Rough figures, taken from calculations and perturbed at random.

Within approximate HSE06, the metastable (−/2−) thermodynamic transition level below the conduction band edge for a complex of an oxygen interstitial and substitutional titanium on the zirconium site (O_i–Ti_Zr) in monoclinic zirconium(IV) oxide (P2_1/c, No. 14) comes to 3.5 eV.
What does approximate HSE06 give for the metastable (0/−) thermodynamic transition level below the conduction band edge of a complex of substitutional sulfur on the oxygen site and substitutional calcium on the hafnium site (S_O–Ca_Hf) in monoclinic hafnium(IV) oxide (P2_1/c, No. 14)? 2.56 eV.
Approximate HSE06 puts the metastable (2−/3−) thermodynamic transition level below the conduction band edge for a complex of interstitial hydrogen and a germanium vacancy (H_i–V_Ge) in α-quartz germanium(IV) oxide (P3_121, No. 152) (remark: v_Ge–H_i(-3) may not be converged; v_Ge–H_i can rearrange into a lower defect) at about 1.45 eV.
The approximate HSE06 value of the metastable (−/2−) thermodynamic transition level below the conduction band edge for a complex of interstitial copper and substitutional indium on the hafnium site (Cu_i–In_Hf) in baddeleyite-type hafnium(IV) oxide (remark: the host may rearrange around In_Hf–Cu_i(-2)) is 0.51 eV.
The approximate HSE06 number for the metastable donor ionization energy (+/0) of a complex of substitutional silicon on the lanthanum site and substitutional nitrogen on the oxygen site (Si_La–N_O) in hexagonal lanthanum sesquioxide is 3.7 eV.
The metastable (−/2−) thermodynamic transition level below the conduction band edge for Al on Hf's site next to Sc on Hf's site in monoclinic HfO2 (P21/c), according to approximate HSE06, is about 5.00 eV.
Approximate HSE06 | a complex of substitutional sulfur on the oxygen site and substitutional nitrogen on the oxygen site (S_O–N_O) in monoclinic hafnium(IV) oxide (remark: a level of N_O–S_O may be missing) | metastable (2+/+) thermodynamic transition level below the conduction band edge | 3.49 eV
The approximate HSE06 value of the metastable donor ionization energy (+/0) for a complex of a carbon interstitial and a substitutional magnesium impurity (C_i–Mg_C) in cubic diamond (carbon) (remark: Mg_C–C_i(+1) has rearranged away from the named sites; Mg_C–C_i(0) has rearranged away from the named sites) is 2.2 eV.
